## Ca2NdAgF8 in P4/mmm
ML-HSE06 results
remark: 4f levels left out
estimated band gap: 5.25 eV

## RhZn2 in I4/mcm, (102) surface
ML-r2SCAN results
work function: 4.47 eV

## rhombohedral C1 F3 Na1 O3 S1 in R-3, rhombohedral
ML-r2SCAN results
hole mass: 15.4 m_e

## ZrN in P-6m2
ML-r2SCAN, quasi-harmonic to first order results
mean linear thermal expansion at 300 K by r2SCAN: 5.7 10⁻⁶/K

## single-layer α-In$_{2}$Se$_{3}$ (octahedral In down) on a Cu(100) electrode
ML-r2SCAN+rVV10 with HSE06 band edges results
remark: this method failed a lab check
electron barrier: -0.44 eV

## monoclinic Ca1 Fe2 Si4 Tb1(101) slab in Pm, monoclinic
ML-r2SCAN results
surface energy: 1.34 J/m²

## orthorhombic Mn1 Na1 O4 Sb1 in Pnma, orthorhombic
ML-r2SCAN+U results
electron effective mass: 0.41 electron masses

## amorphous Pb41W21In20Sn18 oxide
ML-r2SCAN+rVV10 results
remark: a learned potential made the glass
formation energy: -1.84 eV/atom

## tetragonal As1 Rh1 Y1 in I4$_{1}$md, tetragonal
ML-r2SCAN results
plasma frequency: 3.62 eV

## Sc3HfAl4 in Pmma
ML-r2SCAN results
formation energy: -0.43 eV per atom

## RbBrO3 in Pnma, (100) surface, from the bulk band edges
ML-r2SCAN results
ionization energy: 6.65 eV

## orthorhombic Pd1 Si1 Zr1(100) slab in Pnma, orthorhombic
ML-r2SCAN results
surface energy: 2.44 J/m²